Neural-network predictions for real and hypothetical materials:

When Ti migration by the vacancy mechanism in Ca4Ti3VN8 (P4mm) (charge: 2, path: the easiest) is calculated with ML-r2SCAN on a learned potential's paths, the migration barrier Em is 2.34 eV.
We ran ML-r2SCAN+rVV10 on Rb2Th(AsS4)2 (P21/c) and found that its modulus of elasticity in shear is 9.9 GPa.
We ran ML-r2SCAN+rVV10 on Rb2TeBr4Cl2 (I4/mmm) and found that its effective hole mass is 1.23 m0.
We ran ML-DFT-r2SCAN on ScGe (Pnma) and found that its electrical resistivity at 300 K is 25.1 μΩ cm.
When monolayer PdSe2 in contact with Fe(110) is calculated with ML-r2SCAN+rVV10 with HSE06 band edges (remark: this method failed a lab check), the Schottky barrier Φn is 1.09 eV.
We ran ML-DFT-HSE06 on Sc3Mo3WN5 (P2_1/m) and found that its predicted bandgap is 0.00 eV.
We ran ML-DFT-r2SCAN on Pt0.69Y0.07P0.24 glass (remark: a learned potential made the glass) and found that its volumetric mass density is 13.64 g/cm³.
We ran ML-DFT-r2SCAN on Ba2NiRhO6 (Fm-3m) and found that its predicted bandgap is 0.21 eV.
When YScNi3Rh (P2_1/m) is calculated with ML-DFT-r2SCAN, the electrical resistivity at 300 K is 36.2 μΩ cm.
We ran ML-r2SCAN+rVV10 on a TiNb2N2(010) slab (Immm) and found that its γ_surf is 2.19 J/m².
When yttrium oxytelluride (P-3m1) is calculated with ML-DFT-r2SCAN, the effective hole mass is 0.60 m0.
When the ZnSe–AlAs1−xSbx (x = 0.4375) heterointerface, coherently strained to (001)-oriented In0.25Ga0.75As is calculated with ML-HSE06 + spin-orbit coupling (remark: this method failed a lab check), the valence band lineup (ZnSe measured from AlAs0.5625Sb0.4375) is -1.05 eV.
When the NiAs2–CdS(0001) interface is calculated with ML-DFT-r2SCAN, the interface energy per unit area is 0.94 J/m².
When the (10-13) surface of MnNi2Ir3 (P-3m1) is calculated with ML-DFT-r2SCAN, the electron work function is 5.04 eV.
We ran ML-r2SCAN+rVV10 on a Ta5Te5Br18Cl27(22-49) slab (R-3) and found that its VBM depth below vacuum is 7.20 eV.
When Nb2O5(100) (C2/c) with an Ir2Si(010) (Pnma) overlayer is calculated with ML-r2SCAN+rVV10 (remark: this method failed a lab check), the ideal work of separation is 1.37 J/m².
We ran ML-r2SCAN+rVV10 on monolayer MoSi2N4 in contact with Ta2Se and found that its ideal work of separation (unrelaxed) is 0.34 J/m².
When a Ca8As2S5(001) slab (P2_1/c) is calculated with an ML model of the study of adsorption in HSE06+D4 (starting from r2SCAN's structures), the ΔE_ads(CO) at the HSE06-D4 level is -0.70 eV.
When a ZnAlGeN3(100) slab (Pna2_1) (from the bulk band edges) is calculated with ML-DFT-HSE06, the VBM depth below vacuum is 6.76 eV.
We ran ML-DFT-r2SCAN on an isolated In impurity in lanthanum metal (P6_3/mmc) and found that its solution energy referenced to the solute's elemental chemical potential is -1.21 eV.
When the Sr(111)–V-terminated V2AlC(0001) interface is calculated with ML-r2SCAN+rVV10 (remark: this method failed a lab check), the ideal work of separation is 2.05 J/m².
When CaAgNdSe3 (P21/m) is calculated with ML-DFT-r2SCAN, the average electron effective mass is 0.49 m0.
When the MgS(100) (Fm-3m)/MoO3(100) (Pnma) interface is calculated with ML-r2SCAN+rVV10 with HSE06 band edges, the valence band lineup (MgS measured from MoO3) is 2.60 eV.
We ran ML-DFT-r2SCAN on strontium aluminum niobate (P2_1/c) and found that its static dielectric constant is 26.5.